Machine-learning estimates, not calculations

According to ML-predicted r²SCAN+rVV10, I4/mmm Ca4Bi2O(001) on Fm-3m SrCl2(110) has an ideal work of separation of 0.7 J m⁻².

At the ML-predicted r²SCAN+rVV10 level, a Ra(110)/CaNb2O6(010) junction (remark: this method failed a lab check: work of separation) shows an ideal work of separation of 1 J m⁻².

According to ML-predicted r²SCAN+rVV10, Fm-3m LaSe(100) on Im-3m V(100) has an ideal work of separation of 1.9 J m⁻².

At the ML-predicted r²SCAN+rVV10 level, a fcc Co(100)/Mo2N(001) junction shows an ideal work of separation of 3.5 J m⁻².

At the ML-predicted r²SCAN+rVV10 level, Fm-3m YH2(111) on Pmc21 AlInN2(010) [wurtzite (10-10)] (remark: this method failed a lab check: work of separation) shows an ideal work of separation of 1.9 J m⁻².

According to ML-predicted r²SCAN+rVV10, a Pd7Se4(110)/Nb(110) junction has an ideal work of separation of 3.9 J m⁻².

At the ML-predicted r²SCAN+rVV10 level, RuAl(110) on a V2C(110) (ζ-Fe2N type) substrate (remark: this method has passed no lab check, and failed one on pairs that react) shows an ideal work of separation of 4.4 J m⁻².

According to ML-predicted r²SCAN+rVV10, a K(100)/Nb5N6(10-10) junction has an ideal work of separation of 1.2 J m⁻².

According to ML-predicted r²SCAN+rVV10, a Hf2Si(101)/Fe2B(001) junction has an ideal work of separation of 4 J m⁻².

According to ML-predicted r²SCAN+rVV10, a TiC(100)/WB(112) junction has an ideal work of separation of 3.7 J m⁻².

At the ML-predicted r²SCAN+rVV10 level, a Ta6S(100)/Y2Ti2O7(110) junction (remark: this method failed a lab check: work of separation) shows an ideal work of separation of 1.5 J m⁻².

According to ML-predicted r²SCAN+rVV10, R-3c InF3(0001) on R-3m CdCl2(0001) has an ideal work of separation of 0.2 J m⁻².